Estimated by a model fitted to DFT

We ran surrogate r2SCAN+rVV10 on Ta(100)/TiW(110) [bcc (110)] and found that its interfacial work of separation is 4.24 J/m^2.
When Pm-3m Na3OCl(100) on Cmce Ba5Sb4(201) is calculated with surrogate r2SCAN+rVV10, the interfacial work of separation is 0.99 J/m^2.
When HfMo₂(110)/PrPt₂(110) is calculated with surrogate r2SCAN+rVV10, the interfacial work of separation is 4.67 J/m^2.
When Th(100)/LaCu₂(0001) is calculated with surrogate r2SCAN+rVV10, the interfacial work of separation is 2.87 J/m^2.
We ran surrogate r2SCAN+rVV10 on Nb₂Se₉(001)/ThCl₄(001) and found that its interfacial work of separation is 0.24 J/m^2.
We ran surrogate r2SCAN+rVV10 on tetragonal YSi₂(001)/MnPt(101) and found that its interfacial work of separation is 2.96 J/m^2.
We ran surrogate r2SCAN+rVV10 on TiAl(101)/BaAu₂P₄(111) (remark: this method failed a lab check: work of separation) and found that its interfacial work of separation is 2.2 J/m^2.
We ran surrogate r2SCAN+rVV10 on Zr₅Si₃(0001)/Pd₃Te₂(110) and found that its interfacial work of separation is 3.76 J/m^2.
We ran surrogate r2SCAN+rVV10 on NdTe(100)/SrY₂O₄(001) (remark: this method failed a lab check: work of separation) and found that its interfacial work of separation is 0.91 J/m^2.
When Ga(111)/MnO₂(100) is calculated with surrogate r2SCAN+rVV10 (remark: this method failed a lab check: work of separation), the interfacial work of separation is 1.8 J/m^2.
We ran surrogate r2SCAN+rVV10 on CuZn(110) deposited on HfSi(111) (FeB structure) (remark: this method has passed no lab check, and failed one on pairs that react) and found that its interfacial work of separation is 2.64 J/m^2.
When Imm2 Cu2GeTe3(101) on Pm-3n Nb3Sn(111) is calculated with surrogate r2SCAN+rVV10, the interfacial work of separation is 3.05 J/m^2.
When La₂O₂Te(101)/Mg₂NF(101) is calculated with surrogate r2SCAN+rVV10, the interfacial work of separation is 0.92 J/m^2.
We ran surrogate r2SCAN+rVV10 on Pna21 BeSiN2(100) on P3121 Te(10-10) and found that its interfacial work of separation is 0.79 J/m^2.
When cubic TaN(100)/Nb(110) is calculated with surrogate r2SCAN+rVV10, the interfacial work of separation is 3.43 J/m^2.
When P-3m1 Sc2C(01-11) on Fm-3m Cu(110) is calculated with surrogate r2SCAN+rVV10, the interfacial work of separation is 2.57 J/m^2.
We ran surrogate r2SCAN+rVV10 on Co₂B(110)/hexagonal NbN(10-11) and found that its interfacial work of separation is 4.07 J/m^2.
When YbPd(111)/Ni₃Si(111) is calculated with surrogate r2SCAN+rVV10, the interfacial work of separation is 3.23 J/m^2.
When BaGeO₃(001)/Mg₂PN₃(100) is calculated with surrogate r2SCAN+rVV10, the interfacial work of separation is 1.15 J/m^2.
When MnAs(10-10)/V₃Sb(100) is calculated with surrogate r2SCAN+rVV10, the interfacial work of separation is 2.73 J/m^2.
We ran surrogate r2SCAN+rVV10 on VN(100)/SrTl(110) and found that its interfacial work of separation is 1.23 J/m^2.
We ran surrogate r2SCAN+rVV10 on Fm-3m PmPo(100) on C2/c Y2SiO5(10-1) (remark: this method failed a lab check: work of separation) and found that its interfacial work of separation is 1.09 J/m^2.
We ran surrogate r2SCAN+rVV10 on P63/mmc Ta2AlC(0001) on P63/mmc Ti2InN(0001) and found that its interfacial work of separation is 5.96 J/m^2.
When BaO₂(001)/NaInS₂(10-14) is calculated with surrogate r2SCAN+rVV10, the interfacial work of separation is 0.78 J/m^2.
We ran surrogate r2SCAN+rVV10 on R-3m B(01-12) on I4/mmm Ba4As2O(001) and found that its interfacial work of separation is 1.89 J/m^2.
We ran surrogate r2SCAN+rVV10 on VH₂(111)/NiSi₂(110) and found that its interfacial work of separation is 2.06 J/m^2.
When P-6m2 TaN(10-10) on Pbcm CaNb2O4(100) is calculated with surrogate r2SCAN+rVV10 (remark: this method failed a lab check: work of separation), the interfacial work of separation is 2.16 J/m^2.
We ran surrogate r2SCAN+rVV10 on ZrGe₂(021)/SrNbO₃(100) and found that its interfacial work of separation is 1.97 J/m^2.
We ran surrogate r2SCAN+rVV10 on Y₃Ge₅(010)/YPO₄(100) (remark: this method failed a lab check: work of separation) and found that its interfacial work of separation is 0.89 J/m^2.
When Sn(110)/TaGe₂(0001) is calculated with surrogate r2SCAN+rVV10, the interfacial work of separation is 1.97 J/m^2.
When R-3m MoB2(10-14) on Pnma SnS(100) is calculated with surrogate r2SCAN+rVV10 (remark: this method failed a lab check: work of separation), the interfacial work of separation is 0.93 J/m^2.
We ran surrogate r2SCAN+rVV10 on I-42d AgInTe2(110) on Fm-3m PbTe(110) and found that its interfacial work of separation is 0.67 J/m^2.